A fitted model's guesses (not first-principles results):

Calculations on glassy Sb42P6Se52 with ML-r2SCAN+rVV10 (remark: a learned potential made the glass) yield a density ρ of 5.16 g/cc.